A fitted model's guesses for real and hypothetical materials (not first-principles results)

When hexagonal C (0001) deposited on hexagonal GaN (11-20) is calculated with ML-r2SCAN+rVV10 with HSE06 band edges (remark: this method failed a lab check), the electron barrier is 1.36 eV.

When Mo2Cr2O7·2H2O (C2/c) is calculated with ML-r²SCAN, the bulk modulus is 144 GPa.

We ran ML-r2SCAN+U on CaLaTiCrO6 (Pc) and found that its mean electron effective mass is 1.54 electron masses.

We ran ML-r2SCAN with HSE06 band edges on a N dopant on an O site in Ag2Zr(SeO3)2Cl2 (Cmce) (remark: further charges may be stable) and found that its transition level above valence band (+1/0) is 0.58 eV.